These calculated values have been blurred a little, so none is exact.

For substitutional Be on the Ga site next to substitutional Mg on the Ga site in gallium nitride GaN, approximate hybrid DFT (HSE06) gives the E$_c$ − ε(-/2-) as about 2.65 eV.
The approximate r2SCAN+rVV10 with HSE06 band edges valence band step from the substrate to the film for F-43m AlP(100) on I-4 ZnGa2Se4(100) is -0.13 eV.
If approximate hybrid DFT (HSE06) is used for Sc_Al or Sc_Ga at the Al$_{0.5}$Ga$_{0.5}$As/GaAs(001) interface (2D concentration of 1.56×10¹⁴ atoms per cm²), the resulting bulk-to-interface segregation energy ΔE$_{seg}$ (GaAs bulk reference) is -0.08 eV.
For substitutional Al on the La site next to an interstitial H atom in hexagonal La$_2$O$_3$ (P-3m1), approximate hybrid DFT (HSE06) gives the metastable ε(0/-) − E$_v$ as about 2.20 eV.
The pairing energy for As$_{Si}^{+}$ + Sb$_{Si}^{+}$ + 2 e⁻ → (As$_{Si}$-Sb$_{Si}$)$^{0}$ (positive = bound) for a substitutional As impurity next to a substitutional Sb impurity in Si, according to approximate hybrid DFT (HSE06), is about -0.06 eV.
With the approximate hybrid DFT (HSE06) functional, the metastable E$_c$ − ε(-/2-) for substitutional C on the Si site next to substitutional Hf on the Si site in α-quartz SiO$_2$ (remark: C_Si–Hf_Si(-2) can rearrange into a lower defect; C_Si–Hf_Si(-2) has rearranged away from the named sites; the host may rearrange around C_Si–Hf_Si(-2); C_Si–Hf_Si can rearrange into a lower defect) works out to 0.48 eV.
Approximate hybrid DFT (HSE06) predicts the pairing energy for neutral defects (positive = bound) for a substitutional S impurity next to an interstitial C atom in Si (remark: S_Si–C_i(0) can rearrange into a lower defect; S_Si–C_i(0) has rearranged away from the named sites; S_Si–C_i can rearrange into a lower defect) to be about 2.6 eV.
The approximate PBE0 value of the pairing energy for Y$_{Al}^{0}$ + Zn$_{Al}^{-}$ → (Y$_{Al}$-Zn$_{Al}$)$^{-}$ (positive = bound) for Y on Al's site next to Zn on Al's site in wurtzite AlN (P63mc) is about -0.09 eV.
For substitutional Fe on the Ga site next to substitutional N on the O site in monoclinic Ga$_2$O$_3$ (remark: the host may rearrange around Fe_Ga–N_O(+4); Fe_Ga–N_O(+4) may not be converged), the metastable E$_c$ − ε(4+/3+) expected from approximate hybrid DFT (HSE06) is about 3.3 eV.
At the approximate r2SCAN+rVV10 level, the unrelaxed work of adhesion for monolayer Bi2Te3 on Al(110) is about 0.31 J m⁻².
Note on substitutional Zn on the Ga site next to the Ga vacancy in gallium nitride GaN (remark: Zn_Ga–v_Ga(0) can rearrange into a lower defect; the host may rearrange around Zn_Ga–v_Ga(0); Zn_Ga–v_Ga can rearrange into a lower defect): pairing energy for neutral defects (positive = bound) with approximate hybrid DFT (HSE06) is 1.10 eV.
[approximate r2SCAN (Ansatz, on VASP's structure, k points: 4)] The ΔSBH for electrons for the As-doped a-Ti$_{0.50}$Si$_{0.50}$/Si contact (sample 3, dopant on Si site 1 in plane 4, with 4 Si neighbors) is about -0.19 eV.
What does approximate hybrid DFT (HSE06) give for the pairing energy for neutral defects (positive = bound) of substitutional N on the S site next to substitutional O on the S site in molybdenite (MoS$_2$) (P6$_3$/mmc) (remark: N_S–O_S(0) has its parts in two layers)? about 0.18 eV.
Note on substitutional F on the O site next to substitutional La on the Hf site in monoclinic hafnium zirconium oxide HfZrO$_4$ (Pc, modeled as an ordered alloy): ε(0/-) − E$_v$ with approximate DFT (r2SCAN) is 4.23 eV.
As for I-4 ZnGa2Te4(100) on P4/nmm ThOSe(001), the valence band step from the substrate to the film with approximate r2SCAN+rVV10 with HSE06 band edges comes out at 0.55 eV.
In the approximate HSE06 + spin-orbit coupling description of the silicon/Ge$_{0.25}$Si$_{0.75}$ heterojunction grown on Si$_{0.25}$Ge$_{0.75}$(110), the valence band step from the second layer to the first layer is about -0.09 eV.
For reference, the approximate HSE06 + spin-orbit coupling valence band step from the second layer to the first layer for the In$_{0.125}$Al$_{0.625}$Ga$_{0.25}$N/Al$_{0.8125}$In$_{0.1875}$N heterojunction grown on AlN(10−10) (remark: this method failed a lab check: barrier for holes) is 0.28 eV.
For the segregation energy per point defect of a Ru (10-11) grain boundary with C at interstitial site 1 and substitutional S at the loose site in a 2-fold supercell, approximate DFT (r2SCAN) yields -0.36 eV.
